Crystal  Space group  System  Functional  Remark  Result
K(110) on SrHfO3(001) (orthorhombic perovskite structure)  -  -  ML-r²SCAN+rVV10 with HSE06 band edges  -  electron barrier 1.01 eV
ZnSe/In0.75Al0.25As0.8125P0.1875 heterojunction (substrate: GaAs(110))  -  -  ML-HSE06 + spin-orbit coupling  this method failed a lab check  hole barrier from the first layer into the second -1.05 eV
non-crystalline B0.56Si0.35Zr0.09Ox  -  -  ML-r²SCAN+rVV10  a learned potential made the glass  density 2.30 g/cm³
cobalt iron selenide (CoFe2Se4)  #176  Co/Fe site exchange, charge: 0  ML-DFT (r2SCAN)  -  energy to exchange two nearby atoms 0.31 eV
Zn2Si2As3P  #5  at a temperature of 300 K  ML-DFT (r2SCAN)  -  isotopically pure lattice thermal conductivity 21.6 W/(m K)
non-crystalline Ga–Ge–As–Se–S (13 at.% Ga, 26 at.% Ge, 18 at.% As, 15 at.% Se and 28 at.% S)  -  -  an ML model of a learned potential  -  density 4.12 g/cm³
β-(AlxIn1−x)2O3 (x = 0.75)/β-Al1.25In0.25Ga0.5O3 heterojunction (substrate: β-In0.25Ga1.75O3(010))  -  -  an ML model of a dielectric-dependent hybrid + spin-orbit coupling  this method failed a lab check  hole barrier from the first layer into the second -0.11 eV
PdTe2 on CdTe(001)  -  -  ML-r²SCAN with HSE06 band edges  this method failed a lab check  electron barrier 0.75 eV
lanthanum aluminum selenide (La3AlSe6)  #36  -  ML-r²SCAN+rVV10  -  formation energy -2.01 eV/atom
Sr3Al3InIr5O24  #149  -  ML-DFT (r2SCAN)  -  shear modulus 45.9 GPa
barium magnesium zinc fluoride (BaMgZnF6)  #163  -  ML-DFT (r2SCAN)  -  bulk modulus 67 GPa
nickel protactinium oxide (NiPa4O10)  #8  -  ML-r²SCAN+U  -  bulk modulus 184 GPa
yttrium gallium nitride (Y2GaN3)  #15  -  ML-DFT (r2SCAN)  -  predicted band gap 2.33 eV
Pr-Ni compound PrNi7  #12  (20-1) surface  ML-RPBE  -  adsorption energy of C by RPBE 1.55 eV
Er2Pt on AlGaN2(0001)  -  -  ML-r²SCAN with HSE06 band edges  this method failed a lab check; 4f levels left out  electron barrier 1.20 eV
calcium lanthanum osmium oxide (Ca3La4OsO11)  #15  (22-1) surface  ML-DFT (r2SCAN)  -  ionization potential 3.26 eV